Values estimated by a neural network (not calculations)

ML-DFT (r2SCAN) run on tetragonal AgMn2AlTe4 in I-42m, No. 121, T = 300 K finished: κ_lat without phonon-isotope scattering = 2.81 W m-1 K-1
ML-HSE06+SOC run on Al0.3125Ga0.6875As0.5P0.5/Al0.25Ga0.75As0.5625P0.4375 grown on AlAs0.3125P0.6875(001) (remark: this method failed a lab check) finished: conduction band lineup (Al0.25Ga0.75As0.5625P0.4375 measured from Al0.3125Ga0.6875As0.5P0.5) = 0.05 eV
ML-DFT (r2SCAN) run on Sc4CuGa in Cm finished: plasma frequency = 1.90 eV
ML-DFT (r2SCAN) run on tetragonal Li2Cd(SO4)2 in P-421m, No. 113 finished: mh* = 4.5 m₀
ML-r²SCAN with HSE06 band edges run on F-terminated diamond(100) covered by CoSn2 (remark: this method failed a lab check) finished: electron Schottky barrier = 1.35 eV
ML-r²SCAN+rVV10 run on triclinic C6H9O9P3(010) surface in P-1, No. 2 finished: ionisation energy = 6.65 eV
ML-r²SCAN+rVV10 run on Pb20H20Br2LiN4O4 in P-1 finished: formation energy per atom = -0.37 eV atom⁻¹
ML-r²SCAN+rVV10 run on R-3m BaSiF6(11-20) on Cm ScAl3N4(010) [wurtzite (11-20)] (remark: this method failed a lab check) finished: ideal work of separation (W_sep) = 0.72 J m-2
ML-r²SCAN+rVV10 with HSE06 band edges run on CuAu(110) contact to cubic C(110), coincidence cell 2 (remark: this method failed a lab check) finished: electron Schottky barrier = 4.08 eV
ML-DFT (r2SCAN) run on tetragonal OPd4 in I4/m, No. 87 finished: plasma frequency = 2.94 eV
ML-DFT (r2SCAN) run on monoclinic MgTa2V4Sb3As5Rh8 in Cc, No. 9 finished: optical permittivity ε_opt = 20.4
ML-DFT (r2SCAN) run on monoclinic Zr2AuGa3 in Cm, No. 8 finished: formation energy per atom = -0.61 eV atom⁻¹
ML-DFT (r2SCAN) run on cubic Mo (molybdenum) in Im-3m, No. 229, dilute limit of V doping finished: ΔH_sol (elemental solute reference) = -0.51 eV
ML-DFT (r2SCAN) run on orthorhombic Ti2Si(131) surface in Fddd, No. 70 finished: work function = 4.12 eV
ML-r²SCAN+rVV10 run on rock salt-type BaO(110) covered by Pb(111) (remark: this method failed a lab check) finished: separation work = 0.84 J m-2
ML-r²SCAN+rVV10 with HSE06 band edges run on matlockite-type BiOCl(001) covered by K(110) finished: electron Schottky barrier = -0.40 eV
ML-r²SCAN+rVV10 run on TiO2(110) (brookite type) covered by Cu(111) (remark: this method failed a lab check) finished: separation work = 0.85 J m-2
ML-DFT (r2SCAN) run on monoclinic BaSr5Ag in P21/m, No. 11 finished: bulk modulus B = 12.1 GPa
ML-DFT (r2SCAN) run on AlRuO4 in P21/c, Ru and Al on each other's sites, charge: 0 finished: defect formation energy E_form of a closely spaced antisite pair = 0.78 eV
ML-DFT (r2SCAN) run on orthorhombic Ho2Al3Ge4(110) surface in Cmce, No. 64 finished: E_surf = 0.92 J m-2
ML-DFT (r2SCAN) run on rhombohedral CaAl3Ga5Pd6 in R-3m, No. 166 finished: bulk modulus B = 108 GPa
ML-DFT (r2SCAN) run on tetragonal MgMn4O5(101) surface in I4/m, No. 87 finished: ionisation energy = 3.67 eV
ML-r²SCAN+rVV10 run on yttrium titanium boron oxynitride glass (Ti/(Y+Ti+B) = 0.17, B/(Y+Ti+B) = 0.11, N/(N+O) = 0.07) (remark: a learned potential made the glass) finished: formation energy per atom (E_form) = -3.51 eV atom⁻¹
ML-DFT (r2SCAN) run on orthorhombic Y2IrCuGa4 in Amm2, No. 38 finished: plasma frequency = 3.84 eV
ML-r²SCAN+rVV10 run on monoclinic C12H8Cl2CuN4 in P21/c, No. 14 finished: mh* = 9.9 m₀
ML-r²SCAN with HSE06 band edges run on half-Heusler LiAlSi, Al_Li center, at the defect's most favorable μ limit (remark: further charges may be stable) finished: formation energy with the Fermi level at midgap = 0.92 eV
ML-hybrid DFT (HSE06) run on trigonal PbInIO6 in P312, No. 149 finished: optical permittivity ε_opt = 4.08
ML-DD-r²SCANH with spin-orbit coupling run on monoclinic Rb3Y2Cl3F6 in C2/m, No. 12 finished: predicted E_gap = 9.66 eV
ML-r²SCAN+rVV10 run on tetragonal Li5Zn6Sb3HIr7(102) surface in I-42m, No. 121 finished: work function = 4.07 eV
ML-r²SCAN+rVV10 run on Si0.52Hf0.48O2 glass (remark: a learned potential made the glass) finished: elastic modulus = 88 GPa
ML-DFT (r2SCAN) run on triclinic K3BaYZrSb4 in P1, No. 1 finished: shear modulus of elasticity = 10.0 GPa
ML-hybrid DFT (HSE06) run on monoclinic BaSi(PO4)2 in C2/m, No. 12, Ti_Si center (remark: further charges may be stable) finished: ε(-1/0) − Ev = 4.76 eV